ML-HSE06 predicts that the (010) surface of Ba5Sn2As6 (Pbam) (from the bulk band edges) has an ionization potential of 2.2 eV.

ML-HSE06 gives the (10-14) facet of rhombohedral lutetium orthoaluminate (LuAlO3) (R-3c) (from the bulk band edges) an ionization potential of 8.0 eV.

ML-HSE06 predicts that the (0001) surface of Rh2O3 (R-3c) (from the bulk band edges) has an ionization potential of 6.0 eV.

ML-r2SCAN+rVV10 gives the (31-1) facet of monoclinic NbAsS5 (C2/c) (from the bulk band edges) an ionization potential of 5.8 eV.

ML-HSE06 gives the (010) facet of orthorhombic KP7 (Pbcm) (from the bulk band edges) an ionization potential of 4.7 eV.

ML-r2SCAN gives the (001) facet of triclinic Np2Sc3VO12 (P-1) (from the bulk band edges) an ionization potential of 6.1 eV.

ML-HSE06 gives the (231) facet of orthorhombic LiInCl2 (Ima2) (from the bulk band edges) an ionization potential of 5.6 eV.

ML-HSE06 gives the (100) facet of monoclinic C6H7BrO4 (P21) (from the bulk band edges) an ionization potential of 6.9 eV.

ML-r2SCAN+rVV10 gives the (131) facet of monoclinic Cu(O2)F2 (C2/m) (from the bulk band edges) an ionization potential of 6.8 eV.

ML-r2SCAN predicts that the (001) facet of triclinic Sr2HgB6O12 (P-1) (from the bulk band edges) has an ionization potential of 6.4 eV.

ML-r2SCAN+U gives the (001) surface of Zn4Fe19O32 (Cm) (from the bulk band edges) an ionization potential of 5.4 eV.

ML-r2SCAN gives the (010) facet of orthorhombic dicesium chromate (Cs2CrO4) (Pnma) (from the bulk band edges) an ionization potential of 6.4 eV.

ML-HSE06 gives the (010) facet of monoclinic Ca2GaNiSbO8 (Cm) (from the bulk band edges) an ionization potential of 7.1 eV.

ML-r2SCAN+U predicts that the (011) facet of triclinic SrMn(PO4)2 (P-1) (from the bulk band edges) has an ionization potential of 8.0 eV.

ML-HSE06 predicts that the (001) surface of FeCoO3 (P21/c) (from the bulk band edges) has an ionization potential of 7.3 eV.

ML-HSE06 gives the (111) facet of orthorhombic Ca3In2P4 (Pnnm) (from the bulk band edges) an ionization potential of 3.9 eV.

ML-HSE06 predicts that the (101) facet of tetragonal HfSn3O5 (I4mm) (from the bulk band edges) has an ionization potential of 5.1 eV.

ML-r2SCAN+rVV10 gives the (001) facet of tetragonal Ba2Sr2As2S (I4/mmm) (from the bulk band edges) an ionization potential of 3.0 eV.

ML-HSE06 predicts that the (02-21) surface of Tl2PbV2O8 (R-3m) (from the bulk band edges) has an ionization potential of 7.2 eV.

ML-HSE06 gives the (010) facet of orthorhombic Ac2GeS4 (Pnma) (from the bulk band edges) an ionization potential of 5.2 eV.

ML-r2SCAN+U predicts that the (-111) facet of triclinic Zn12ThSi5O24 (P1) (from the bulk band edges) has an ionization potential of 7.2 eV.

ML-HSE06 predicts that the (001) facet of monoclinic HfSO3·3H2O (P21/c) (from the bulk band edges) has an ionization potential of 7.8 eV.

ML-r2SCAN gives the (112) facet of tetragonal Ba2Ca6Al2PSe8F3 (I4/mcm) (from the bulk band edges) an ionization potential of 4.3 eV.

ML-HSE06 gives the (01-12) facet of rhombohedral LaZrSc3NbO9 (R-3) (from the bulk band edges) an ionization potential of 3.0 eV.

ML-HSE06 predicts that the (001) facet of tetragonal strontium orthogermanate (Sr2GeO4) (I4/mmm) (from the bulk band edges) has an ionization potential of 4.7 eV.

ML-r2SCAN predicts that the (11-1) facet of monoclinic beryllium tungstate (BeWO4) (P2/c) (from the bulk band edges) has an ionization potential of 8.3 eV.

ML-r2SCAN+U gives the (010) facet of triclinic BiMnAsS5 (P-1) (from the bulk band edges) an ionization potential of 5.9 eV.

ML-HSE06 predicts that the (01-12) surface of ZnInSbTe (R3m) (from the bulk band edges) has an ionization potential of 5.0 eV.

ML-HSE06 gives the (210) surface of BaCaHf2Ag4Se8 (Pc) (from the bulk band edges) an ionization potential of 5.2 eV.

ML-HSE06 gives the (001) facet of monoclinic ZnVAs2O7 (P21/c) (from the bulk band edges) an ionization potential of 7.3 eV.

ML-r2SCAN gives the (010) surface of Sr3Cu3As2P4O21 (P-1) (from the bulk band edges) an ionization potential of 6.4 eV.

ML-HSE06 gives the (001) facet of orthorhombic Cu2GeO5 (Pnma) (from the bulk band edges) an ionization potential of 8.7 eV.